formula  theory  remark  n-type SBH [eV]
1L-InSe contacted by TiSe2  ML-r2SCAN+rVV10 with HSE06 band edges  this method failed a lab check  1.34
1L-α-In2Se3 (tetrahedral In down) contacted by PtTe  ML-r2SCAN+rVV10 with HSE06 band edges  this method failed a lab check  0.75
1L-ZrS2 contacted by ZrSiTe  ML-r2SCAN+rVV10 with HSE06 band edges  this method failed a lab check  0.29
1L-InSe contacted by Bi (01-12)  ML-r2SCAN+rVV10 with HSE06 band edges  this method failed a lab check  0.22
monolayer PtSe2 on Zn(10-10)  ML-r2SCAN+rVV10 with HSE06 band edges  this method failed a lab check  0.74
1L-PbI2 contacted by HfN (100)  ML-r2SCAN+rVV10 with HSE06 band edges  this method failed a lab check  0.51
1L-BiOCl contacted by W (111)  ML-r2SCAN+rVV10 with HSE06 band edges  this method failed a lab check  -0.55
1L-HfS2 contacted by Mo (110)  ML-r2SCAN+rVV10 with HSE06 band edges  this method failed a lab check  0.41